{"formula": "Sc (0001)/matlockite-type LaOCl (001)", "xc": "ML-r2SCAN+rVV10 with HSE06 band edges", "n-type Schottky barrier [eV]": 0.86}
{"formula": "La (111)/wurtzite-type ZnO (101̄0)", "xc": "ML-r2SCAN+rVV10 with HSE06 band edges", "n-type Schottky barrier [eV]": -0.34}
{"formula": "Re (0001)/orthorhombic perovskite-type YAlO₃ (010)", "xc": "ML-r2SCAN+rVV10 with HSE06 band edges", "n-type Schottky barrier [eV]": 3.85}
{"formula": "CuZn(110) on LaGaO3(120) (orthorhombic perovskite structure)", "xc": "ML-r2SCAN+rVV10 with HSE06 band edges", "n-type Schottky barrier [eV]": 2.37}
{"formula": "Ga (010)/lithium metasilicate-type Li₂SiO₃ (100)", "xc": "ML-r2SCAN+rVV10 with HSE06 band edges", "n-type Schottky barrier [eV]": 4.09}
{"formula": "CuAu(101) on SiO2(101) (α-cristobalite structure)", "xc": "ML-r2SCAN+rVV10 with HSE06 band edges", "n-type Schottky barrier [eV]": 4.11}
{"formula": "Ir (111)/BaO-ended cubic perovskite-type BaZrO₃ (001)", "xc": "ML-r2SCAN+rVV10 with HSE06 band edges", "n-type Schottky barrier [eV]": 2.52}
{"formula": "Ta (110)/scheelite-type LiYF₄ (112)", "xc": "ML-r2SCAN+rVV10 with HSE06 band edges", "n-type Schottky barrier [eV]": 3.61}
{"formula": "Pd (111)/orthorhombic perovskite-type NaTaO₃ (001)", "xc": "ML-r2SCAN+rVV10 with HSE06 band edges", "n-type Schottky barrier [eV]": 0.81}
{"formula": "Fe (110)/fluorite-type CaF₂ (110)", "xc": "ML-r2SCAN+rVV10 with HSE06 band edges", "n-type Schottky barrier [eV]": 3.70}
{"formula": "Al (001)/scheelite-type BaWO₄ (101)", "xc": "ML-r2SCAN+rVV10 with HSE06 band edges", "n-type Schottky barrier [eV]": 1.89}
{"formula": "Tl (0001)/β-NaFeO2-type MgSiN₂ (100)", "xc": "ML-r2SCAN+rVV10 with HSE06 band edges", "n-type Schottky barrier [eV]": 3.26}